Output of a DFT surrogate for possibly hypothetical materials

## glassy Nb-Sn-W-O (cation ratio Nb:Sn:W = 62:27:11)
ML-r2SCAN with HSE06's shift results
remark: a learned potential made the glass; this method failed a lab check
predicted Tauc gap: 4.03 eV

## melt-quenched amorphous La<sub>3</sub>Sb
ML-r2SCAN with HSE06's shift results
remark: a learned potential made the glass; this method failed a lab check
predicted Tauc gap: 2.29 eV

## amorphous Hf49Al29Zr22 oxynitride with 39% N
ML-r2SCAN with HSE06's shift results
remark: a learned potential made the glass; this method failed a lab check
predicted Tauc gap: 3.52 eV

## glassy (Hf<sub>0.58</sub>Si<sub>0.37</sub>Ti<sub>0.05</sub>)O<sub>2</sub>
ML-r2SCAN with HSE06's shift results
remark: a learned potential made the glass; this method failed a lab check
predicted Tauc gap: 4.75 eV